Neural-network predictions (not first-principles results):

Calculations on Ca₂Mg₇P₄Pt₈Au in #99 with ML-DFT (r2SCAN) yield a bulk modulus K of 116 GPa.
Calculations on CoNiMg2 in Pmc21 with ML-DFT (r2SCAN) yield an estimated bandgap energy of 0.0 eV.
With ML-hybrid DFT (HSE06), we obtain for GaAlBN3 in Cc an estimated bandgap energy of 5.1 eV.
With ML-r2SCAN+rVV10, we obtain for Tl₂TiSb₂Se₆ in #12 a formation energy of -0.6 eV per atom.
Calculations on bilayer FeTe with ML-r2SCAN+rVV10 (remark: this method failed a lab check) yield a work of adhesion (Wad) of 0.32 J m-2.
Calculations on Cs₇Cd₃Br₁₃ in #140 with ML-hybrid DFT (HSE06) yield an estimated bandgap energy of 4.4 eV.
Calculations on PtSn4 on Si(110) with ML-DFT (r2SCAN) yield an interfacial energy γ of 0.6 J m-2.
With ML-hybrid DFT (HSE06), we obtain for LaNb₃O₆ in #182 a static relative permittivity of 13.
Calculations on the Al₀.₇₅Ga₀.₂₅As₀.₃₇₅Sb₀.₆₂₅–In₀.₈₁₂₅Al₀.₁₈₇₅As heterointerface (substrate: InAs(110)) with ML-HSE06 with spin–orbit coupling (remark: this method failed a lab check) yield a valence band offset (Al₀.₇₅Ga₀.₂₅As₀.₃₇₅Sb₀.₆₂₅ relative to In₀.₈₁₂₅Al₀.₁₈₇₅As) of 0.3 eV.
With ML-r2SCAN with HSE06's shift, we obtain for Ti–Hf–La–O glass (18.9 at.% Ti, 12.5 at.% Hf, 2.4 at.% La and 66.3 at.% O) (remark: a learned potential made the glass; this method failed a lab check) an estimated Eg (Tauc) of 4.2 eV.
With ML-hybrid DFT (HSE06), we obtain for C₇H₅AgN₄ in #14 an ε∞ of 3.2.
With ML-r2SCAN+rVV10, we obtain for BaSrZn₂Hg₂Bi₆ in #166 a rigidity modulus of 15 GPa.
Calculations on SrGa in #194 with ML-r2SCAN+rVV10 (remark: without LO-TO splitting) yield a highest optical phonon frequency at Γ of 190 cm-1.
Calculations on Cr₁₂C₇N in #10 with ML-DFT (r2SCAN) yield an average linear thermal expansivity at T = 300 K of 7 10⁻⁶/K.
With ML-r2SCAN+rVV10, we obtain for Sb8S3 in P21/m a bulk modulus K of 28 GPa.
Calculations on the CsMg₄Sb₂P (1 1 1) surface in #123 with ML-r2SCAN+rVV10 yield a specific surface energy of 0.5 J m-2.
With ML-r2SCAN+rVV10 with HSE06 band edges, we obtain for the monoclinic As₂Se₃(010)/quartz-type AlAsO₄(01-12) interface a valence band offset (As₂Se₃ relative to AlAsO₄) of 3.4 eV.
Calculations on the rhombohedral InSe(0001)/orthorhombic PbO(100) interface with ML-r2SCAN+rVV10 with HSE06 band edges yield a valence band offset (InSe relative to PbO) of 0.1 eV.
With ML-DFT (r2SCAN), we obtain for the calcium selenate (1 1 0) surface in #215 (from the bulk band edges) an ionization potential (IP) of 8.3 eV.
With ML-r2SCAN+rVV10, we obtain for the M'-type GdTaO₄(010)/antiferroelectric PbZrO₃(001) interface (remark: this method failed a lab check) an ideal work of separation (W_sep) of 1.5 J m-2.
With ML-DFT (r2SCAN), we obtain for the MgZn₃Cd₃HgS₈ (0001) surface in #164 an ionization potential (IP) of 6.0 eV.
Calculations on the LaFeSi₂ (1 1 0) surface in #63 with ML-RPBE yield a RPBE adsorption energy of H of -0.4 eV.
Calculations on Sb2As4C3Cl6 in P-3m1 with ML-DFT (r2SCAN) yield an estimated bandgap energy of 0.9 eV.
With ML-r2SCAN+rVV10, we obtain for Cmc21 MoP2(010) on Fd-3m MgCu2(100) (remark: this method failed a lab check) an ideal work of separation (W_sep) of 2.2 J m-2.
With ML-DFT (r2SCAN), we obtain for TiPt₃ deposited on AlGaSb₂(001) an interfacial energy γ of 0.2 J m-2.
Calculations on Cs2Li2CuGaSe4 in P21 with ML-HSE06+D3 yield an estimated bandgap energy of 2.9 eV.
With ML-DFT (r2SCAN), we obtain for Y₃MgSn₂ in #123 a bulk modulus K of 58 GPa.
With ML-HSEsol, we obtain for Sr₇CdZn₁₆Sb₁₆ in #12 a formation energy of -0.5 eV per atom.
Calculations on Sc₆Pt₂Al in #71 with ML-r2SCAN+rVV10 yield a formation energy of -0.8 eV per atom.
With ML-DFT (r2SCAN), we obtain for Be₂Ga₂TeP₂Se in #10 an ε∞ of 7.9.
Calculations on the neutral phosphorus vacancy (V_P) in Pt₃P₄ in #29 (P-rich) with ML-DFT (r2SCAN) yield a defect formation enthalpy ΔHf of 3.1 eV.
With ML-DFT (r2SCAN), we obtain for ZrMnAs in #186 an estimated bandgap energy of 0.0 eV.